Estimated by a model fitted to DFT

Within ML-predicted HSE06, an In-for-Hf substitution next to a Nb-for-Hf substitution in monoclinic HfO2 is found to have a complex binding energy (EF at midgap, energy cost of separating the pair) of 0.34 eV.
Al on C's site next to Ge on Si's site in 4H-SiC [P63mc] was studied in ML-predicted HSE06, where its complex binding energy (neutral pair from neutral constituents, energy cost of separating the pair) equals 0.14 eV.
Within estimated HSE06, a Zn-on-Ga antisite next to interstitial N in InGaZnO4 [#10] (ordered alloy structure) (remark: shallow levels aren't counted) is found to have an acceptor level (0/−1) above Ev of 2.28 eV.
Within ML-predicted HSE06, a W-for-Al substitution next to an Y-for-Al substitution in wurtzite AlN [#186] (remark: shallow levels aren't counted) is found to have a donor level (+1/0) above Ev of 3.86 eV.
Be on Ge's site next to In on Ge's site in diamond-cubic Ge [Fd-3m] was studied in ML-estimated HSE06, where its complex binding energy (EF at midgap, energy cost of separating the pair) equals -0.59 eV.
A Ge-for-Si substitution next to interstitial vanadium in low quartz (SiO2) was studied in estimated HSE06, where its complex binding energy (neutral pair from neutral constituents, energy cost of separating the pair) equals 1.18 eV.
A C-for-O substitution next to a Na-for-Al substitution in corundum (Al2O3) was studied in surrogate HSE06, where its complex binding energy (neutral pair from neutral constituents, energy cost of separating the pair) equals 6.01 eV.
Within estimated HSE06, a Nb-for-Sr substitution next to a Sn-for-Sr substitution in antiferrodistortive SrTiO3 (remark: shallow levels aren't counted) is found to have a transition level (+4/+2) above Ev of 2.51 eV.
A Ga interstitial next to interstitial Li in wurtzite GaN was studied in ML-predicted HSE06 (remark: shallow levels aren't counted), where its transition level (+4/+2) below Ec equals 1.66 eV.
An In-for-W substitution next to a Zr-for-W substitution in 2H-WSe2 was studied in estimated HSE06, where its complex binding energy (neutral pair from neutral constituents, energy cost of separating the pair) equals 0.3 eV.
Within surrogate HSE06, a W-for-Ge substitution next to a Ge interstitial in α-quartz GeO2 (remark: shallow levels aren't counted) is found to have a transition level (+2/0) above Ev of 3.63 eV.
A Ge-for-Si substitution next to a Sn-for-Si substitution in β-Si3N4 [#176] was studied in surrogate HSE06, where its complex binding energy ((Ge(Si)–Sn(Si))′′ from Ge(Si)^× + Sn(Si)′′, energy cost of separating the pair) equals 0.07 eV.
Within ML-estimated r2SCAN, diffusion of Zn-site B via Zn vacancies in zinc-blende ZnTe (q=-1) is found to have a migration barrier of 1.87 eV.
Within ML-estimated HSE06, interstitial Co next to interstitial O in Si-I (remark: shallow levels aren't counted) is found to have a donor level (+1/0) above Ev of 1.11 eV.
Within ML-estimated HSE06, an Al-for-B substitution next to an As-site vacancy in cubic BAs is found to have a complex binding energy (neutral pair from neutral constituents, energy cost of separating the pair) of 1.54 eV.
Within estimated HSE06, P on N's site next to interstitial Mn in Si2N2O [Cmc21] is found to have a complex binding energy ((P(N)–Mn(i))^× from P(N)^× + Mn(i)^×, energy cost of separating the pair) of 0.61 eV.